# Values estimated by a neural network for real and hypothetical materials

## YCa₃Se₄ in Cmmm
ML-r2SCAN+rVV10 results
plasma frequency: 3.5 eV

## Ga-In-Sn-O glass (cation ratio Ga:In:Sn = 49:41:10)
ML-r2SCAN+rVV10 results
remark: a learned potential made the glass
formation energy relative to the pure elements: -1.9 eV/atom

## Te(10-10) (P3₁21) on top of In₄Sn₃O₁₂(100) (P-1)
ML-r2SCAN+rVV10 with HSE06 band edges results
band offset VBM(Te) − VBM(In₄Sn₃O₁₂): 2.9 eV

## c-BN(110)/Ca₂N interface
ML-r2SCAN with HSE06 band edges results
remark: this method failed a lab check
φ_Bn: 2.0 eV

## Ta₃BC₂ in I4/mmm
ML-r2SCAN results
intrinsic resistivity at 300 K: 22 μΩ-cm

## amorphous Pb78P10Si8La4 oxynitride with 7% N
ML-r2SCAN+rVV10 results
remark: a learned potential made the glass
formation energy relative to the pure elements: -1.7 eV/atom

## SiBHfOx glass (Si:B:Hf = 57:30:13)
ML-r2SCAN results
remark: a learned potential made the glass
static relative permittivity: 4.8

## Rh4LaIr in I4/m
ML-r2SCAN results
modulus of rigidity: 71 GPa